Estimates, from a fitted model

For each compound: ML-estimated room-temperature thermal conductivity [W/(cm K)]; ML-estimated volume modulus [gigapascals]; ML-estimated Debye temperature Θ_D [K]
PtS0.3O1.7 is 0.11 101 253
Pb0.2Si0.8 is 0.11 77 329
KAg5Te3 is 0.0021 36.1 137
BeAl1.95Cr0.05O4 is 0.24 238 1026
orthorhombic Ti4GeTe4 (Pbam) is 0.012 49.9 255
BeGeP2 is 0.56 93 554
ZrPd2Ga is 0.077 141 199
CdH4SeO6 is 0.014 32.7 292
K2Tl9S3Br2Cl15 is 0.0033 18.7 129
Zr3TaGaO10 is 0.029 206 527
Rb4Cu3F10 is 0.017 41.0 282
DyCo4P12 is 0.079 157 602
RbOs4P12 is 0.09 163 462
SrBiPbSe3F is 0.0067 42.9 184
F4Lu0.94RbY0.06 is 0.019 47.2 266
KY(WS4)2 is 0.016 27.1 192
Sr0.376Pb0.564Ba2AgO4.08 is 0.010 84 270
Tl3AgS2 is 0.0045 24.0 117
SmHfAs is 0.09 95 252
Ti3.124Mn0.804Ge0.0706Sn0.0014 is 0.055 126 373
RbAg2I3 is 0.0016 11.3 94.8
tetragonal CuSbSeO (P4/nmm) is 0.012 79 268
Ge3Sb4 is 0.070 42.0 218
cubic NbCoPb0.01Sn0.99 (F-43m) is 0.10 151 390
tetragonal Li2LaYF8 (I41/a) is 0.039 77 394
Cd0.91Zn0.09Te is 0.027 41.9 164
AgKI2 (I4/mcm) is 0.0041 16.1 120
Ba2Cu2Si3H4O12 is 0.022 60 389
Nb0.2Ta0.8 is 0.49 191 253
Nd2Ge2O7 is 0.022 133 435
Sr2As2O7 is 0.022 73 373
Ce3SiAs3S6O5 is 0.015 62 299